hexagonal CuBa5As3 in P6_3/mcm, antisite As on the Ba sublattice, under the most favorable growth conditions for the defect
functional: ML-r2SCAN with HSE06 band edges
remark: further charges may be stable
formation energy with Fermi level at valence band top (charge +1): 1.78 eV